Ga6 Mn6 Ti1 (P6/mmm)
functional: ML-DFT (r2SCAN)
α$_V$/3 at 300 K: 16.2 10⁻⁶/K

Ag3 Ba16 Cu3 Ni2 (P4/nmm)
functional: ML-DFT (r2SCAN)
α$_V$/3 at 300 K: 18.2 10⁻⁶/K

Ga2 N3 Ta5 (R$\bar{3}$m)
functional: ML-r²SCAN, quasi-harmonic to first order
r²SCAN orientation-averaged coefficient of linear thermal expansion at 300 K: 7.0 10⁻⁶/K

Au1 Pt2 V1 (P4/mmm)
functional: ML-r²SCAN, quasi-harmonic to first order
r²SCAN orientation-averaged coefficient of linear thermal expansion at 300 K: 11.5 10⁻⁶/K

Pd5 Sr1 (P6/mmm)
functional: ML-DFT (r2SCAN)
α$_V$/3 at 300 K: 12.3 10⁻⁶/K

Cu6 Fe25 Ni9 (F$\bar{4}$3m)
functional: ML-r²SCAN, quasi-harmonic to first order
r²SCAN orientation-averaged coefficient of linear thermal expansion at 300 K: 12.3 10⁻⁶/K

As1 Ge2 Zr2 (Amm2)
functional: ML-r²SCAN, quasi-harmonic to first order
r²SCAN orientation-averaged coefficient of linear thermal expansion at 300 K: 10.0 10⁻⁶/K

Co13 Pt16 (I$\bar{4}$3m)
functional: ML-r²SCAN, quasi-harmonic to first order
r²SCAN orientation-averaged coefficient of linear thermal expansion at 300 K: 10.7 10⁻⁶/K